Surrogate-model predictions

- monoclinic hafnium oxide (P21/c), complex of Zr incorporated on the Hf sublattice and a Na interstitial: ML-predicted HSE06 binding energy (positive if they attract) (between neutral defects) 0.33 eV
- quartz (silica) (P3221), complex of Ca incorporated on the Si sublattice and Ca incorporated on the Si sublattice: ML-predicted HSE06 binding energy (positive if they attract) (between neutral defects) 3.8 eV
- monoclinic ZrO2 (P21/c), Ca on Zr's site next to Ni on Zr's site: ML-estimated HSE06 binding energy (positive if they attract) (Ca_Zr(0) + Ni_Zr(-1) → Ca_Zr–Ni_Zr(-1)) 1.19 eV
- theta-alumina, complex of Ta incorporated on the Al sublattice and Zr incorporated on the Al sublattice: surrogate HSE06 binding energy (positive if they attract) (Ta_Al(0) + Zr_Al(0) → Ta_Al–Zr_Al(0)) 1.13 eV
- monoclinic gallium oxide, complex of Ge incorporated on the Ga sublattice and the Ga self-interstitial: ML-predicted HSE06 binding energy (positive if they attract) (Fermi level at mid-gap) -1.07 eV
- bixbyite In2O3 (Ia-3), interstitial Mn next to interstitial vanadium (V, which isn't a vacancy): ML-estimated HSE06 binding energy (positive if they attract) (Mn_i(+2) + vanadium_i(+2) → Mn_i–vanadium_i(+4)) -0.77 eV
- zinc blende GeSi, complex of O incorporated on the Si sublattice and Ru incorporated on the Si sublattice, atomically ordered alloy: ML-estimated HSE06 binding energy (positive if they attract) (O_Si(0) + Ru_Si(0) → O_Si–Ru_Si(0)) 0.63 eV
- C (Fd-3m), Al on C's site next to interstitial Co: ML-estimated HSE06 binding energy (positive if they attract) (between neutral defects) 4.65 eV
- indium phosphide, complex of Cd incorporated on the In sublattice and Zr incorporated on the In sublattice: ML-estimated HSE06 binding energy (positive if they attract) (between neutral defects) 1.67 eV
- wurtzite GaN (P63mc), Ge on Ga's site next to Re on Ga's site: ML-predicted HSE06 binding energy (positive if they attract) (between neutral defects) 0.66 eV
- InGaZnO4 (P2/m), Zn on Ga's site next to interstitial Ga, an ordered alloy: ML-HSE06 binding energy (positive if they attract) (Zn_Ga(-1) + Ga_i(+3) → Zn_Ga–Ga_i(+2)) 2.26 eV
- zinc-blende GaP (F-43m), Ag on Ga's site next to interstitial Ni: estimated HSE06 binding energy (positive if they attract) (Ag_Ga(-2) + Ni_i(0) → Ag_Ga–Ni_i(-2)) 0.36 eV
- alpha-quartz germanium dioxide, complex of Sn incorporated on the Ge sublattice and Zr incorporated on the Ge sublattice: ML-predicted HSE06 binding energy (positive if they attract) (Fermi level at mid-gap) -0.07 eV
- silicon, complex of a H interstitial and a Li interstitial: surrogate HSE06 binding energy (positive if they attract) (H_i(+1) + Li_i(+1) → H_i–Li_i(+2)) -0.31 eV
- 4H-silicon carbide, complex of As incorporated on the Si sublattice and Ba incorporated on the Si sublattice: ML-estimated HSE06 binding energy (positive if they attract) (Fermi level at mid-gap) 0.7 eV
- 2H-WSe2 (P63/mmc), Si on W's site next to Ta on W's site: surrogate HSE06 binding energy (positive if they attract) (Si_W(0) + Ta_W(-1) + h⁺ → Si_W–Ta_W(0)) 0.1 eV